HfTi2O6 in Pbcn, #60 by ML-r²SCAN -> estimated Eg 3.58 eV
P4/mmm TaRu(101) on Pnma Ba3SiO(010) by ML-r2SCAN+rVV10 with HSE06 band edges (remark: this method failed a lab check) -> n-type Schottky barrier height 0.64 eV
amorphous HfO2 covered by crystalline Rh3Pt by ML-r²SCAN (remark: a learned potential made the glass; this method failed a lab check) -> eWF 5.03 eV
rhombohedral RbHoS2(10-14) deposited on cubic Ge(110), fit 2 by ML-r2SCAN+rVV10 with HSE06 band edges (remark: 4f levels left out) -> VBO (film relative to the substrate) -2.04 eV
ordered Ge0.5Si0.5C (010) surface in Pmc21, #26 by ML-r²SCAN -> valence band maximum below the vacuum level 5.40 eV
amorphous Te60B28Si12 oxide by ML-r2SCAN with HSE06's shift (remark: a learned potential made the glass; this method failed a lab check) -> estimated Tauc gap 3.73 eV
Pt2Ba5 (001) surface in I4/mmm, #139 by ML-RPBE -> H adsorption energy (RPBE) -0.39 eV
In5As3Se3 in Cm, #8 by ML-HSEsol -> estimated Eg 0.93 eV
NaLaMgWO6 in P21, (011) surface by ML-r²SCAN -> valence band maximum below the vacuum level 5.32 eV
TlMn2PS4 in Fddd, #70, at 300 K by ML-r²SCAN -> isotopically pure κph 0.66 W/(m·K)
Mo2N on AlN(0001) by ML-r2SCAN with HSE06 band edges (remark: this method failed a lab check) -> n-type Schottky barrier height 2.99 eV
SrMgSi2O6 in C2/c, #15 by ML-r²SCAN -> direction-averaged phonon thermal conductivity of the isotopically pure crystal at room temperature from the Boltzmann transport equation with r2SCAN 6.7 W/(m·K)
ordered SiTe0.5Se1.5 in Cm, #8 by ML-r²SCAN -> ε∞ 5.02
amorphous SiO2/HfO2 interface modified by an oxide layer of 75 at.% Al and 25 at.% Tc on a cation basis by ML-r²SCAN (remark: a learned potential made the glass; this method failed a lab check; the HfO2 is largely crystalline) -> gate threshold voltage shift 0.041 V
Sc11Ir4 in Fm-3m, #225 by ML-r²SCAN -> ΔEf -0.75 eV/atom
In0.3125Ga0.6875P0.4375Sb0.5625/In0.4375Ga0.5625As0.0625P0.9375 on InP(110) by ML-HSE06 + spin-orbit coupling (remark: this method failed a lab check) -> VBO (first layer relative to the second layer) 0.62 eV
Ba2Ge5N8 in Pmn21, N on Ge's site by ML-HSE (remark: further charges may be stable) -> acceptor ionization energy (0/-1) 2.48 eV
Ta2P in P63/mmc, #194 by ML-r2SCAN+rVV10 -> estimated Eg 0.00 eV
In0.875Al0.0625Ga0.0625As/GaSb heterojunction, coherently strained to (110)-oriented GaSb by ML-HSE06 + spin-orbit coupling (remark: this method failed a lab check) -> VBO (first layer relative to the second layer) -0.60 eV
Sc8Ge8S3F53 in P-1, #2 by ML-r2SCAN+rVV10 -> K0 35.8 GPa
monolayer WSSe (S side down) on CoSi2(110) by ML-r2SCAN+rVV10 -> ideal work of separation (unrelaxed) 0.57 J/m^2
ErPd3Ga4 (211) surface in Pm-3n, #223 by ML-RPBE -> vacuum work function 4.03 eV
Pb7SnTe8 in P-1 by ML-r2SCAN+rVV10 -> estimated Eg 0.84 eV
hexagonal WC(10-11)/CrPd(110) (Pm-3m) by ML-r2SCAN+rVV10 (remark: this method failed a lab check) -> ideal work of separation 4.20 J/m^2
Lu4ZnCoO8 in R3c, #161 by ML-r²SCAN -> me* 0.83 m_e
Dy5NiSe4 in I4/m, #87 by ML-r²SCAN -> K0 74 GPa
BaLiInTe3 in P21/m by ML-HSE -> estimated Eg 1.44 eV
amorphous nickel-tantalum-boron (69 at.% Ni, 14 at.% Ta and 17 at.% B) by ML-r²SCAN (remark: a learned potential made the glass) -> mass density 10.51 g/cc
IrSi in contact with Ge(110) by ML-r²SCAN -> energy per unit interface area 1.10 J/m^2
amorphous Hf14.4Ta12.5Zr4.4O68.8 by ML-r2SCAN+rVV10 (remark: a learned potential made the glass) -> elastic modulus (E) 124 GPa
La4AlTe3 in I4/mmm by ML-r2SCAN+rVV10 -> Drude plasma frequency 2.76 eV
Al2Se (0001) surface in P-3m1, #164 by ML-r²SCAN -> vacuum work function 4.49 eV